Estimates, from a fitted model

For each compound: ML-estimated thermal conductivity [W/m·K]; ML-estimated Debye temperature [kelvins]
RbLuW2S8 is 1.55 163
EuAgSe2 is 0.97 187
Cd3TeO6 is 3.63 342
Yb3Ir2 (R-3) is 5.4 166
Nd2Ge2O7 is 2.21 435
SbS is 1.44 202
RbCrO2 is 3.66 461
Ge0.9Fe0.1S is 1.37 286